Estimates for ideal, clean interfaces

| Crystal | Theory | Remark | Ideal work of separation [J m⁻²] |
|---|---|---|---|
| cubic ThN(111)/hexagonal Ti2InN(10-10) junction | ML-r²SCAN+rVV10 | - | 2 |
| monoclinic TaSb2(20-1)/orthorhombic BaSiN2(010) junction | ML-r²SCAN+rVV10 | this method failed a lab check: work of separation | 0.7 |
| orthorhombic Pd3S(111)/cubic ScPt(110) junction | ML-r²SCAN+rVV10 | - | 3.2 |
| TiSi2(001) [Fddd]/monoclinic As2Te3(100) junction | ML-r²SCAN+rVV10 | this method failed a lab check: work of separation | 0.8 |
| half-Heusler HoNiSb(110)/cubic ZnS(110) junction | ML-r²SCAN+rVV10 | - | 1.1 |
| trigonal La2O2S(0001)/rhombohedral Sb2Te2Se(0001) junction | ML-r²SCAN+rVV10 | - | 0.4 |
| P63/mmc MoTe2(0001) on I41/a ZrGeO4(112) | ML-r²SCAN+rVV10 | - | 0.5 |
| hexagonal V2AlC(0001)/rhombohedral Zr3O(0001) junction | ML-r²SCAN+rVV10 | - | 4.6 |
| Pnma LaAsTe(001) on Fm-3m HfO2(110) | ML-r²SCAN+rVV10 | - | 1.2 |
| orthorhombic Ni2Ge(001)/cubic Co2MnSi(211) junction | ML-r²SCAN+rVV10 | - | 4.5 |
| P4/nmm LaCuOS(001) on P21/m HfSe3(001) | ML-r²SCAN+rVV10 | - | 0.8 |
| CsCl-type TbZn(100)/tetragonal ZnGeAs2(100) junction | ML-r²SCAN+rVV10 | this method failed a lab check: work of separation | 2.7 |
| P6222 NbGe2(0001) on Pm-3m YPd3(111) | ML-r²SCAN+rVV10 | - | 3.1 |
| Pnma GdAlO3(001) on P42/nmc HfO2(001) | ML-r²SCAN+rVV10 | - | 1.8 |
| fluorite-type CaF2(110) covered by Cr(110) | ML-r²SCAN+rVV10 | this method failed a lab check: a work of adhesion's change between two substrates | 0.8 |
| P4/nmm TaMoN(001) on P4/nmm ZrSiS(001) | ML-r²SCAN+rVV10 | - | 1.1 |